Estimates for ideal, clean interfaces

trigonal Ta2C (01-11) grown on rhombohedral HgIn (10-14) was studied in ML-r2SCAN+rVV10, where its ideal work of separation (W_sep) equals 2.1 J m-2. face-centered cubic Pt (110) grown on cubic SrHg (111) was studied in ML-r2SCAN+rVV10, where its ideal work of separation (W_sep) equals 3.17 J m-2. Within ML-r2SCAN+rVV10, cubic YSb (100) grown on rhombohedral PdCoO2 (01-15) is found to have an ideal work of separation (W_sep) of 2.22 J m-2. cubic RbF (100) grown on sulvanite-type Cu3VSe4 (100) was studied in ML-r2SCAN+rVV10, where its ideal work of separation (W_sep) equals 0.6 J m-2. K2NiF4-type Ba2ZrS4 (001) grown on cubic LiBr (100) was studied in ML-r2SCAN+rVV10, where its ideal work of separation (W_sep) equals 0.34 J m-2. Within ML-r2SCAN+rVV10, monoclinic CoGe (110) grown on hexagonal Mg (0001) is found to have an ideal work of separation (W_sep) of 2.12 J m-2. rhombohedral SbI3 (01-12) grown on orthorhombic ZnSb (100) was studied in ML-r2SCAN+rVV10, where its ideal work of separation (W_sep) equals 0.5 J m-2. Within ML-r2SCAN+rVV10, tetragonal Ba2ZnN2 (101) grown on cubic Ge (111) is found to have an ideal work of separation (W_sep) of 0.71 J m-2. Within ML-r2SCAN+rVV10, cubic CsF (100) grown on orthorhombic Ba3P4 (110) is found to have an ideal work of separation (W_sep) of 0.43 J m-2. Within ML-r2SCAN+rVV10, trigonal Sc2C (0001) grown on cubic BAs (111)A (remark: this method failed a lab check: work of separation) is found to have an ideal work of separation (W_sep) of 4.1 J m-2. TiAl(101) on YVO4(110) (zircon structure) was studied in ML-r2SCAN+rVV10 (remark: this method failed a lab check: a work of adhesion's change between two substrates), where its separation work equals 1.74 J m-2. cubic LaPb3 (110) grown on TiSi2 (021) [Cmcm] was studied in ML-r2SCAN+rVV10, where its ideal work of separation (W_sep) equals 1.69 J m-2.